Rough figures, taken from calculations and perturbed at random

formula & space group & system & functional & result \\
\hline
BN & P63/mmc & Be migration by the interstitial mechanism, hexagonal, charge +2 & approximate DFT (r2SCAN) & migration barrier (within the (0 0 1) plane) 0.14 eV \\
In2O3 & Ia-3 & vanadium migration by the interstitial mechanism, bixbyite, charge +5 & approximate hybrid DFT (HSE06) & migration barrier (in all three dimensions) 1.42 eV \\
Al2O3 & R-3c & Cu migration by the interstitial mechanism, corundum, charge +1 & approximate hybrid DFT (HSE06) & migration barrier (within the (0 0 1) plane) 1.73 eV \\
yttrium aluminum garnet (Y$_{3}$Al$_{5}$O$_{12}$) & No. 230 & Co$_\text{i}$ migration, garnet, 3+ charge state, unpaired electrons: 4 & approximate DFT (r2SCAN) & migration barrier (in all three dimensions) 0.55 eV \\
HfO2 & Pca21 & Ti migration by the vacancy mechanism, polar orthorhombic, on Hf's site, paired with a vacancy of Hf, charge -4 & approximate DFT (r2SCAN) & migration barrier (along [0 0 1]) 2.48 eV \\
strontium titanium oxide (SrTiO$_{3}$) & No. 140 & Cu$_\text{i}$ migration, tetragonal, 1+ charge state & approximate DFT (r2SCAN) & migration barrier (in all three dimensions) 0.94 eV \\
zirconium oxide (ZrO$_{2}$) & No. 14 & Pd$_\text{i}$ migration, monoclinic, 2+ charge state & approximate DFT (r2SCAN) & migration barrier (within the (1 0 0) plane) 3.72 eV \\